Machine-learning estimates, not calculations

At the surrogate r2SCAN+rVV10 level, CuAu (110) on SrF2 (111) (remark: this method failed a lab check: work of separation) shows a work of separation of 0.53 J/m².
According to surrogate r2SCAN+rVV10, TaSb2 (10-1) on CaAg (111) has a work of separation of 1.86 J/m².
At the surrogate r2SCAN+rVV10 level, LaTe (100) on ZrSi2 (010) shows a work of separation of 1.97 J/m².
According to surrogate r2SCAN+rVV10, hexagonal C (0001) on Ni3Si (110) has a work of separation of 1.27 J/m².
According to surrogate r2SCAN+rVV10, Al (111) on a PbO (001) (litharge type) substrate (remark: this method failed a lab check: a work of adhesion's change between two substrates) has a work of separation of 0.45 J/m².
At the surrogate r2SCAN+rVV10 level, Pm-3n Nb3Au(110) on P4/mbm Mo3B2(110) shows a work of separation of 5.56 J/m².
At the surrogate r2SCAN+rVV10 level, NiSi2 (111) on CrB (111) shows a work of separation of 2.94 J/m².
At the surrogate r2SCAN+rVV10 level, P63/mmc CrSb(0001) on Pm-3m ZrRu(110) shows a work of separation of 2.83 J/m².
At the surrogate r2SCAN+rVV10 level, ZnTe (111)A on hexagonal CdSe (0001)A shows a work of separation of 0.75 J/m².
At the surrogate r2SCAN+rVV10 level, R-3m Bi(0001) on Pnma NiGe(101) shows a work of separation of 1.13 J/m².
According to surrogate r2SCAN+rVV10, Na (110) on a TiSi2 (010) (C54 structure) substrate (remark: this method has passed no lab check, and failed one on pairs that react) has a work of separation of 1.19 J/m².
At the surrogate r2SCAN+rVV10 level, I-42d AgAlSe2(101) on Fd-3m ZnRh2O4(100) shows a work of separation of 1.85 J/m².